Q: What does ML-HSE06 hybrid DFT give for orthorhombic Sr6Au5Mo (#65)?
A: The estimated band gap E_g is 0.0 eV.

Task: estimate the ML-r2SCAN meta-GGA result for hexagonal CaPd6Sn4 (#187).
Answer: unscreened plasma frequency 3.7 eV

Task: estimate the ML-r2SCAN with HSE06 band edges result for a manganese atom occupying an indium lattice site in cubic ZrAuIn (#216) (in the growth environment that most promotes this defect) (remark: further charges may be stable).
Answer: formation energy (E_F = E_g/2) 1.3 eV

Task: estimate the ML-r2SCAN meta-GGA result for hexagonal Pr9TaNb2Br18O12 (#176) (remark: without LO-TO splitting).
Answer: highest Γ-point phonon frequency 812 1/cm

Q: What does ML-r2SCAN+rVV10 give for Al(111) on KTaO3(110) (cubic perovskite structure) (remark: this method failed a lab check)?
A: The W_sep is 1.0 J/m².

Q: What does ML-DD-RSH-CAM give for a silicon self-interstitial in orthorhombic yttrium oxyorthosilicate (Y2SiO5) (#62) (remark: further charges may be stable)?
A: The donor level (+/0) above E_v is 5.7 eV.

Q: What does ML-r2SCAN meta-GGA give for Ru2Rh6Pt (C2/m)?
A: The estimated band gap E_g is 0.0 eV.

Task: estimate the ML-r2SCAN+rVV10 result for monoclinic Cd10Te7Se3S3 (#15).
Answer: average linear thermal expansivity at T = 300 K 6 ppm/K

Task: estimate the ML model of a learned potential result for amorphous SiTaYOx (Si:Ta:Y = 81:10:9).
Answer: density 2.9 g/cc

Task: estimate the ML-HSE06 hybrid DFT result for triclinic C9H8Cl3NO2 (#2).
Answer: estimated band gap E_g 4.0 eV

Task: estimate the ML-r2SCAN meta-GGA result for monoclinic Sc2MoO6 (#13) (at a temperature of 300 K).
Answer: lattice thermal conductivity without isotope scattering 5 W m-1 K-1

Q: What does ML-r2SCAN meta-GGA give for amorphous P–C–H (74 at.% P, 13 at.% C and 13 at.% H, density 2.095 g/cm³) (remark: a learned potential made the glass)?
A: The static dielectric constant ε_0 is 14.